Estimated by a model fitted to DFT

| Formula | Method | Remark | Work of separation [J m⁻²] |
|---|---|---|---|
| Pm-3m LaPb3(110) on Pnma YF3(101) | surrogate r2SCAN+rVV10 | this method failed a lab check: work of separation | 0.6 |